ML-r2SCAN+rVV10 with HSE06 band edges gives monolayer WSe2 in contact with Re(0001) (remark: this method failed a lab check) a Schottky barrier Φ_n of 0.68 eV. ML-r2SCAN+rVV10 with HSE06 band edges predicts that monolayer MoSi2N4 on TaS2 (remark: this method failed a lab check) has a Schottky barrier Φ_n of 1.99 eV. ML-r2SCAN+rVV10 with HSE06 band edges gives monolayer SnO in contact with ZrN(100) (remark: this method failed a lab check) a Schottky barrier Φ_n of 1.14 eV. ML-r2SCAN+rVV10 with HSE06 band edges predicts that monolayer BiOI in contact with Pt(110) (remark: this method failed a lab check) has a Schottky barrier Φ_n of -0.31 eV. ML-r2SCAN+rVV10 with HSE06 band edges gives monolayer WSSe (S side down) in contact with NbSe2 (remark: this method failed a lab check) a Schottky barrier Φ_n of 1.48 eV. ML-r2SCAN+rVV10 with HSE06 band edges predicts that monolayer ZrNCl on Os(10-10) (remark: this method failed a lab check) has a Schottky barrier Φ_n of 0.21 eV. ML-r2SCAN+rVV10 with HSE06 band edges gives monolayer WSe2 in contact with NiTe2 (remark: this method failed a lab check) a Schottky barrier Φ_n of 1.06 eV. ML-r2SCAN+rVV10 with HSE06 band edges predicts that monolayer SnSe in contact with Td-MoTe2 (remark: this method failed a lab check) has a Schottky barrier Φ_n of 1.36 eV. ML-r2SCAN+rVV10 with HSE06 band edges predicts that monolayer MoS2 in contact with NiTe2 (remark: this method failed a lab check) has a Schottky barrier Φ_n of 0.54 eV. ML-r2SCAN+rVV10 with HSE06 band edges gives monolayer MoSSe (Se side down) in contact with RhTe2 (remark: this method failed a lab check) a Schottky barrier Φ_n of 1.19 eV. ML-r2SCAN+rVV10 with HSE06 band edges predicts that monolayer BiOBr on Ti(10-10) (remark: this method failed a lab check) has a Schottky barrier Φ_n of -0.55 eV. ML-r2SCAN+rVV10 with HSE06 band edges predicts that monolayer WSe2 in contact with PtTe (remark: this method failed a lab check) has a Schottky barrier Φ_n of 1.25 eV. ML-r2SCAN+rVV10 with HSE06 band edges gives monolayer h-BN in contact with Cd(0001) (remark: this method failed a lab check) a Schottky barrier Φ_n of 2.42 eV. ML-r2SCAN+rVV10 with HSE06 band edges predicts that monolayer SnSe on NiSi2(111) (remark: this method failed a lab check) has a Schottky barrier Φ_n of 0.82 eV. ML-r2SCAN+rVV10 with HSE06 band edges gives monolayer ZrNCl in contact with 1T-TaS2 (remark: this method failed a lab check) a Schottky barrier Φ_n of 0.66 eV. ML-r2SCAN+rVV10 with HSE06 band edges gives monolayer WSi2N4 in contact with PdBi2 (remark: this method failed a lab check) a Schottky barrier Φ_n of 0.69 eV. ML-r2SCAN+rVV10 with HSE06 band edges gives monolayer PdSe2 in contact with Ir(110) (remark: this method failed a lab check) a Schottky barrier Φ_n of 1.04 eV. ML-r2SCAN+rVV10 with HSE06 band edges predicts that monolayer SnS in contact with TiN(110) (remark: this method failed a lab check) has a Schottky barrier Φ_n of 1.05 eV. ML-r2SCAN+rVV10 with HSE06 band edges gives monolayer WSSe (Se side down) in contact with Ag(110) (remark: this method failed a lab check) a Schottky barrier Φ_n of 0.64 eV. ML-r2SCAN+rVV10 with HSE06 band edges gives monolayer BiOCl on Pt(111) (remark: this method failed a lab check) a Schottky barrier Φ_n of 0.49 eV. ML-r2SCAN+rVV10 with HSE06 band edges predicts that monolayer Sb2Te3 in contact with Sn(100) (remark: this method failed a lab check) has a Schottky barrier Φ_n of -0.14 eV. ML-r2SCAN+rVV10 with HSE06 band edges gives monolayer WSSe (Se side down) on Y(10-10) (remark: this method failed a lab check) a Schottky barrier Φ_n of 0.72 eV. ML-r2SCAN+rVV10 with HSE06 band edges gives monolayer BiOI in contact with Pd(110) (remark: this method failed a lab check) a Schottky barrier Φ_n of -0.23 eV. ML-r2SCAN+rVV10 with HSE06 band edges predicts that monolayer InSe on Fe(110) (remark: this method failed a lab check) has a Schottky barrier Φ_n of 0.65 eV.